Values estimated by a neural network for materials that may not exist (not simulated directly)

When Cr3Ge3Sc2 (P2/c, No. 13) is calculated with ML-r2SCAN, the ΔHf is -0.46 eV per atom.
When Ge as a dilute alloying solute in molybdenum (Im-3m, No. 229) is calculated with ML-r2SCAN, the heat of solution with respect to the pure elemental solute is -0.04 eV.
We ran ML-r2SCAN+rVV10 with HSE06 band edges on trigonal Si3N4(10-10) on a CuGaS2(110) substrate and found that its VBO (Si3N4 relative to CuGaS2) is -1.19 eV.
We ran ML-r2SCAN+rVV10 on O5RhSnZr (P-1, No. 2) and found that its ΔHf is -2.20 eV per atom.
When the PdTe2/1L SnSe junction is calculated with ML-r2SCAN+rVV10, the work of separation without relaxation is 0.43 J m-2.
We ran ML-r2SCAN+rVV10 on the As(0001)/1L WS2 junction and found that its work of separation without relaxation is 0.27 J m-2.
We ran ML-r2SCAN, averaged at 300 K, over all directions on BaN2Si (Cmce, No. 64) and found that its avg. mh* is 1.20 m_0.
We ran ML-r2SCAN on amorphous Ta0.47Al0.39P0.14O2.11 (remark: a learned potential made the glass) and found that its zero-frequency dielectric constant is 10.4.
We ran ML-r2SCAN on CGa2NOSc(10-11) (R3m, No. 160) and found that its surface formation energy is 1.88 J m-2.
When LiNbBi2 (P4/nmm) is calculated with ML-r2SCAN, the predicted E_gap is 0.00 eV.
We ran an ML model of a dielectric-dependent hybrid with spin–orbit coupling on an AgTaO3/AgTaxNb1−xO3 (x = 0.5) heterostructure on a (001) SrTiO3 substrate (remark: this method failed a lab check) and found that its VBO (AgTaO3 relative to AgTa0.5Nb0.5O3) is -0.13 eV.
When a Hg0.5Zn0.5S0.375Se0.625/InP heterostructure on a (110) InAs0.9375P0.0625 substrate is calculated with ML-HSE06 with spin–orbit coupling (remark: this method failed a lab check), the VBO (Hg0.5Zn0.5S0.375Se0.625 relative to InP) is -0.14 eV.
We ran ML-r2SCAN with HSE06 band edges on Au2Bi deposited on H-terminated diamond(110) (remark: this method failed a lab check) and found that its n-type SBH is 4.91 eV.
We ran ML-r2SCAN on the (001) surface of ScAlO3 (Pnma) (from the bulk band edges) and found that its valence band maximum below the vacuum level is 6.77 eV.
When B replacing Si in sinoite (disilicon dinitride oxide) is calculated with ML-PBE0 (remark: further charges may be stable), the charge-state transition level (0/−1) referenced to the VBM is 1.53 eV.
We ran ML-r2SCAN with HSE06's shift on amorphous B0.53Si0.38Li0.09O1.6 (remark: a learned potential made the glass; this method failed a lab check) and found that its predicted optical band gap (Tauc) is 7.88 eV.
When Mg replacing Er in Al2ErO6Y (Pmc21, No. 26) (in the growth environment that most promotes this defect) is calculated with ML-r2SCAN with HSE06 band edges (remark: further charges may be stable), the formation energy for EF in the middle of the band gap is -0.40 eV.
When a Si1−xGex (x = 0.875)/In0.9375Ga0.0625As0.5625P0.4375 heterostructure on a (001) InP substrate is calculated with ML-HSE06 with spin–orbit coupling (remark: this method failed a lab check), the CBO (In0.9375Ga0.0625As0.5625P0.4375 relative to Si0.125Ge0.875) is -0.13 eV.
We ran ML-r2SCAN+rVV10 on the InI(111)/Ru(0001) interface, lattice match 2 (remark: this method failed a lab check) and found that its W_sep is 1.72 J m-2.
When Sc on C's site in RbGe2C (P63) is calculated with an ML model of the study of a defect (r2SCAN, against HSE06's band edges) (remark: further charges may be stable), the formation energy of the defect with the Fermi level at mid-gap, under growth conditions that favour it is 3.16 eV.
When CInZr2(0001) (P63/mmc, No. 194) is calculated with ML-RPBE, the RPBE-calculated nitrogen adsorption energy ΔE_N* is -2.42 eV.
When Ba3Nb4O12 (Im-3m, No. 229) is calculated with ML-HSE06, the predicted E_gap is 0.00 eV.
We ran ML-r2SCAN with HSE06's shift on amorphous silicon calcium oxynitride (Ca/(Si+Ca) = 0.06, N/(N+O) = 0.5) (remark: a learned potential made the glass; this method failed a lab check) and found that its predicted optical band gap (Tauc) is 5.11 eV.
When Br3Cl6CoK3Ti (R3, No. 146) is calculated with ML-r2SCAN+U+rVV10, the CBM effective mass is 10.9 m_0.